These calculated values have been blurred a little, so none is exact

## BN in F-43m, complex of a C_B substitution and an O_N substitution
approximate HSE06 results
binding energy, neutral complex from neutral partners: 2.72 eV

## wurtzite GaN, O substituting for N paired with interstitial H
approximate HSE06 results
E_B (neutral): 1.37 eV

## cubic Y2O3 in Ia-3, nearest-neighbour configuration of one O atom in an interstitial position and one H atom in an interstitial position
approximate HSE06 results
ε(-1/-3) referenced to the valence band edge: 3.96 eV

## SiC in P63mc, As migration by the interstitial mechanism, 4H, charge +3
approximate r2SCAN results
migration barrier (within the (0 0 1) plane): 2.37 eV

## rutile GeO2, N_O substitution next to a Si_Ge substitution
approximate HSE06 results
binding energy (positive if they attract) (Fermi level at mid-gap): 0.34 eV

## monoclinic ZrO2, 1NN complex of La at a site normally held by Zr with one F atom in an interstitial position
approximate HSE06 results
remark: La_Zr–F_i(+1) can rearrange into a lower defect; the host may rearrange around La_Zr–F_i(+1); a lower state of La_Zr–F_i(+1) may be missing; F_i(+1) can rearrange into a lower defect; F_i can rearrange into a lower defect
complex binding energy, La_Zr(0) + F_i(+1) → La_Zr–F_i(+1): 1.96 eV

## α-quartz SiO2, first-neighbour pair formed by an extra Na atom between lattice sites and substitutional Ge on the Si site
approximate HSE06 results
remark: the host may rearrange around Ge_Si–Na_i(-1); the host may rearrange around Na_i(-1)
complex binding energy, Ge_Si(0) + Na_i(-1) → Ge_Si–Na_i(-1): 3.37 eV

## monoclinic HfO2, Ba on the Hf site paired with Sn in place of one Hf atom
approximate HSE06 results
remark: some electrons of Ba_Hf–Sn_Hf(-4) may be the host's own; the host may rearrange around Ba_Hf–Sn_Hf(-4)
(-2/-4) level measured from the valence band maximum: 4.61 eV

## β-Ga2O3 in C2/m, S-on-O substitution as a nearest neighbour of a vacancy left by a missing Ga atom
approximate HSE06 results
remark: S_O–v_Ga(+3) can rearrange into a lower defect; S_O–v_Ga can rearrange into a lower defect
ε(+3/0) above the valence band maximum: 2.42 eV

## corundum (Al2O3), vacant Al site beside a Cl atom occupying an O site
approximate HSE06 results
remark: Cl_O–v_Al can rearrange into a lower defect; v_Al can rearrange into a lower defect
pair binding energy at total charge +1: 3.05 eV

## hexagonal La2O3, Y replacing a La atom paired with interstitial O
approximate HSE06 results
binding energy for all-neutral constituents: 0.34 eV

## rhombohedral LaAlO3 in R-3c, N_O substitutional defect and a vacancy on the O sublattice side by side
approximate HSE06 results
remark: N_O–v_O(+5) may not be converged
charge-conserving binding energy for N_O(+3) + v_O(+2) → N_O–v_O(+5): -0.48 eV

## α-CaF2, vacancy on the Ca site next to a V_F vacancy
approximate HSE06 results
remark: the host may rearrange around v_Ca–v_F(+1)
ε(+1/0) above the valence band maximum: 0.75 eV

## HfZrO4 in Pc, nearest-neighbor pair of an O_i interstitial and an O interstitial, an ordered alloy
approximate HSE06 results
remark: O_i–O_i(-4) may not be converged
binding energy for E_F pinned at the conduction band's bottom: 0.58 eV

## diamond-cubic Ge, nearest-neighbour pair of the C-on-Ge substitution and the N_Ge substitutional defect
approximate HSE06 results
complex binding energy for total charge -3: 0.13 eV

## ZrSiO4 in I41/amd, Y atom occupying a Zr site beside N replacing an O atom
approximate HSE06 results
transition level for 0/-1 relative to the VBM: 1.99 eV

## Si-I, 1NN complex of a single C atom replacing Si with the Cl interstitial
approximate HSE06 results
Fermi-level-dependent binding energy at the conduction band's bottom: 0.43 eV

## zinc-blende InP, S_P substitution next to tin in place of one indium atom
approximate HSE06 results
binding energy (Fermi level at the valence band's top): -0.29 eV

## zinc-blende GaAs in F-43m, nearest-neighbour pair of the H_i defect and Cu substituting for Ga
approximate HSE06 results
binding energy for all-neutral constituents: 2.17 eV

## wurtzite AlN, first-neighbour pair formed by B occupying one Al site and N at an interstitial site
approximate HSE06 results
pair binding energy (B_Al(0) + N_i(0) → B_Al–N_i(0)): 1.57 eV

## diamond, nearest-neighbour pair of a single C interstitial and B on the C sublattice
approximate HSE06 results
binding energy (positive if they attract) (B_C(-1) + C_i(0) → B_C–C_i(-1)): 0.48 eV

## ZnO in P63mc, Cd substituting Zn and migrating via a Zn vacancy with charge -2, wurtzite
approximate r2SCAN results
migration barrier (in all three dimensions): 1.34 eV